These calculated values have been blurred a little, so none is exact

corundum (aluminium oxide), Mg replacing Al neighboring Ti replacing Al / approximate HSE / binding energy (positive if they attract) (between neutral defects) 3.75 eV
β-gallia in C2/m, C replacing O neighboring Hf replacing Ga / approximate HSE (remark: C_O–Hf_Ga(+5) may not be converged; the host may rearrange around C_O–Hf_Ga(+5)) / binding energy (positive if they attract) (C_O(+4) + Hf_Ga(+1) → C_O–Hf_Ga(+5)) -2.27 eV
zinc-blende SiGe in F-43m, B replacing Ge neighboring H at an interstitial site, atomically ordered alloy / approximate HSE / binding energy (positive if they attract) (Fermi level at mid-gap) 0.96 eV
Si₂N₂O (disilicon dinitride oxide) in Cmc2₁, missing Si atom neighboring H at an interstitial site / approximate HSE (remark: the host may rearrange around v_Si–H_i(+1); the host may rearrange around v_Si–H_i(-1)) / transition level below conduction band (+1/-1) 4.87 eV
diamond cubic silicon, C on a lattice site neighboring Cu at an interstitial site / approximate HSE / binding energy (positive if they attract) (C_Si(0) + Cu_i(+1) → C_Si–Cu_i(+1)) -0.06 eV
B1 magnesia, Ti replacing Mg neighboring H at an interstitial site / approximate HSE / transition level above valence band (+2/+1) 3.15 eV
monoclinic HfO2 in P21/c, interstitial N next to interstitial N / approximate HSE (remark: the host may rearrange around N_i–N_i(-4); N_i–N_i(-4) may not be converged; N_i(-3) can rearrange into a lower defect; the host may rearrange around N_i(-3); N_i can rearrange into a lower defect) / binding energy (positive if they attract) (N_i(-3) + N_i(-1) → N_i–N_i(-4)) 1.25 eV
A-lanthanum(III) oxide, Al replacing La neighboring F replacing O / approximate HSE / transition level above valence band (+1/0) 4.67 eV
2H-tungsten diselenide, Nb replacing W neighboring a missing W atom / approximate HSE / transition level above valence band (-2/-3) 0.9 eV
cuprite (dicopper oxide), Cl replacing O neighboring Zn replacing Cu / approximate HSE (remark: the host may rearrange around Cl_O–Zn_Cu(-1)) / transition level above valence band (0/-1) 1.2 eV
baddeleyite (zirconium oxide), Nb replacing Zr neighboring Sr replacing Zr / approximate HSE (remark: the host may rearrange around Nb_Zr–Sr_Zr(+1)) / transition level below conduction band (+1/-1) 3.9 eV
wurtzite ZnO in P63mc, Na on Zn's site next to interstitial Zn / approximate HSE (remark: Na_Zn–Zn_i(+1) has rearranged away from the named sites; a level of Na_Zn may be missing) / binding energy (positive if they attract) (Na_Zn(-1) + Zn_i(+2) → Na_Zn–Zn_i(+1)) 2.45 eV
4H-silicon carbide in P6₃mc, Ti replacing Si neighboring a missing Si atom / approximate HSE (remark: Ti_Si–v_Si(-1) can rearrange into a lower defect; Ti_Si–v_Si can rearrange into a lower defect) / transition level below conduction band (-1/-2) 1.12 eV
α-quartz silicon dioxide in P3₂21, C replacing O neighboring K at an interstitial site / approximate HSE (remark: C_O–K_i(+3) may not be converged; C_O–K_i(+2) may not be converged; the host may rearrange around C_O–K_i(+3)) / transition level above valence band (+3/+2) 1.3 eV
tetragonal germanium oxide, F replacing O neighboring a missing Ge atom / approximate HSE (remark: the host may rearrange around F_O–v_Ge(0); F_O–v_Ge can rearrange into a lower defect; the host may rearrange around v_Ge(-1); v_Ge can rearrange into a lower defect) / binding energy (positive if they attract) (F_O(+1) + v_Ge(-1) → F_O–v_Ge(0)) 1.71 eV
zinc-blende gallium(III) arsenide, Cu replacing Ga neighboring H at an interstitial site / approximate HSE / binding energy (positive if they attract) (Cu_Ga(-2) + H_i(+1) → Cu_Ga–H_i(-1)) 1.56 eV